Estimates, from a fitted model

Columns: ML-estimated formation enthalpy [eV/at.]; ML-estimated volume per atom [Å³]; ML-estimated incompressibility [GPa]; ML-estimated highest phonon frequency [meV]
GaH3 = 0.17 13.24 8.8 315
Ti-Fe-Au compound Ti2Fe3Au = -0.29 13.89 179 40.4
Nb0.98P0.02S1.043 = -1.11 15.77 168 50.4
aluminum gallium oxide Al0.9Ga1.1O3 = -2.82 9.46 218 95.0
cesium sodium praseodymium chloride Cs2NaPrCl6 = -2.49 32.2 20.3 32.5
Cu5Te3 = -0.15 19.52 70 24.9
cobalt metaborate (CoB2O4) = -2.35 8.62 197 147
lutetium scandium nitride Lu0.25Sc0.75N = -2.12 11.82 214 69.5